# Surrogate-model predictions for materials that may not exist

Be₂Br₄S₂Si (Fdd2); ML-r2SCAN meta-GGA; bulk modulus K 11.9 GPa
In0.3125Ga0.6875Sb/GaAs0.5625Sb0.4375 on InP(001); ML-HSE06+SOC (remark: this method failed a lab check); barrier height for holes going from the first layer to the second layer 0.60 eV
ZnS/ZnSe₀.₃₁₂₅S₀.₆₈₇₅ interface, pseudomorphic on GaAs(110); ML-HSE06+SOC (remark: this method failed a lab check); barrier height for electrons going from the first layer to the second layer -0.02 eV
Gd₃N₉O₂Rb₅V₃ (Pnma), N interstitial migration, ion charge: -2, path: the easiest; ML-HSE06 on a learned potential's paths; Em 1.04 eV
orthorhombic Sr₃P₄(110)/α-W(110) interface; ML-r²SCAN+rVV10 (remark: this method failed a lab check); work of separation per unit area 2.50 J/m²
Fd-3m Si(100) on Pnma BaCO3(001); ML-r²SCAN+rVV10 with HSE06 band edges; barrier height for holes going from the film to the substrate 3.38 eV
MgCl2 (I-42d), (110) surface; ML-r²SCAN+rVV10; ionization potential (IP) 8.18 eV
La₆Rh₃Pd intermetallic (P2₁/m), (102̄) facet; ML-r2SCAN meta-GGA; work function φ 2.72 eV
cesium tungsten oxide (Cs₁₆W₇O₂₉) (P1); ML-r²SCAN, quasi-harmonic to first order; average linear CTE at 300 K (r2SCAN) 22.2 ×10⁻⁶ K⁻¹
BiNi2SbO6 (R3); ML-r²SCAN+U; shear modulus 65 GPa
B₃C₃ErNbTi₂ (P3m1), (011̄2) facet; ML-r2SCAN meta-GGA; Ead of H using r²SCAN -1.01 eV
1L-ZrSe₃ in contact with RuAl(110); ML-r²SCAN+rVV10; rigid work of separation 2.38 J/m²
silver tin selenide (Ag₅Sn₂Se₇) (C2); ML-HSE06 hybrid DFT; estimated bandgap energy 0.00 eV
zirconium palladium boride (ZrPdB) (Pmmm), (001) facet; ML-r2SCAN meta-GGA; work function φ 4.44 eV
GaGeNSr₂ (P2₁/m), Se substitutional on N; ML-HSE06 hybrid DFT (remark: further charges may be stable); (+/0) donor level above the valence band 0.48 eV
Ge₁₂Hf₂₅O₁₀₄Pt₂Zr₁₃ (I4̄); ML-HSE06 hybrid DFT; estimated bandgap energy 4.37 eV